Output of a DFT surrogate for real and hypothetical materials.

Ni32AuF3 (I4/mmm) / ML-DFT (r2SCAN) / interband ε2 (1.5 eV): 26.0
SZr3 (Pmmn) / ML-DFT (r2SCAN) / interband ε2 (1.5 eV): 28.5
Ti4Zn2AsSe (P-6m2) / ML-DFT (r2SCAN) / interband ε2 (1.5 eV): 21.8
Th2Zr2CN (Pbcn) / ML-DFT (r2SCAN) / interband ε2 (1.5 eV): 22.2
Zr6N5 (C2/m) / ML-DFT (r2SCAN) / interband ε2 (1.5 eV): 31.9
YRuGe (P2_1/c) / ML-DFT (r2SCAN) / interband ε2 (1.5 eV): 23.1
PdZrS2 (I-4m2) / ML-DFT (r2SCAN) / interband ε2 (1.5 eV): 11.2
TiNi6Al (P4/mmm) / ML-DFT (r2SCAN) / interband ε2 (1.5 eV): 56.6
CaTi2Te5 (Cmcm) / ML-DFT (r2SCAN) / interband ε2 (1.5 eV): 11.7
Ca2Pt4Zn3Ge (P-4m2) / ML-DFT (r2SCAN) / interband ε2 (1.5 eV): 27.3
Ca3Ge2Ag (Cmmm) / ML-DFT (r2SCAN) / interband ε2 (1.5 eV): 18.6
YMg2Bi3 (Cmmm) / ML-DFT (r2SCAN) / interband ε2 (1.5 eV): 17.6
SrCa3Cu16Pt4 (P2/m) / ML-DFT (r2SCAN) / interband ε2 (1.5 eV): 19.3
Y4SbS2 (P4/mnc) / ML-DFT (r2SCAN) / interband ε2 (1.5 eV): 14.0
CsNaMoWC6 (R-3m) / ML-r2SCAN+U / interband ε2 (1.5 eV): 5.06
CaPdAl3 (I4mm) / ML-DFT (r2SCAN) / interband ε2 (1.5 eV): 25.2
Sc4MnAl3 (Pmmm) / ML-DFT (r2SCAN) / interband ε2 (1.5 eV): 23.6
GdMnGa (Imma) / ML-DFT (r2SCAN) / interband ε2 (1.5 eV): 22.8
HfNiPt (I4mm) / ML-DFT (r2SCAN) / interband ε2 (1.5 eV): 17.4
Mg3PtIn (Fmmm) / ML-DFT (r2SCAN) / interband ε2 (1.5 eV): 26.3
CaNiGe (Pnma) / ML-DFT (r2SCAN) / interband ε2 (1.5 eV): 15.6
NbGa4 (Im-3m) / ML-DFT (r2SCAN) / interband ε2 (1.5 eV): 13.3
Pt2Ni3 (Cmce) / ML-DFT (r2SCAN) / interband ε2 (1.5 eV): 34.1
Sc6RhSn2 (P-62m) / ML-DFT (r2SCAN) / interband ε2 (1.5 eV): 18.1
Y2CuSi4Ni6Pd11 (Pm) / ML-DFT (r2SCAN) / interband ε2 (1.5 eV): 27.5
LaPd2Zn3 (I4/mmm) / ML-DFT (r2SCAN) / interband ε2 (1.5 eV): 18.1
CaPd4InSn2 (R-3m) / ML-DFT (r2SCAN) / interband ε2 (1.5 eV): 10.2
Ca6RhBi2 (P-3m1) / ML-DFT (r2SCAN) / interband ε2 (1.5 eV): 11.0
CoAu2Zn8 (Immm) / ML-DFT (r2SCAN) / interband ε2 (1.5 eV): 32.8
HoW2 (P6_3/mmc) / ML-DFT (r2SCAN) / interband ε2 (1.5 eV): 31.4
BaMg16Al12 (I-43m) / ML-DFT (r2SCAN) / interband ε2 (1.5 eV): 49.5
Pd7AgTe2 (I4/mmm) / ML-DFT (r2SCAN) / interband ε2 (1.5 eV): 22.8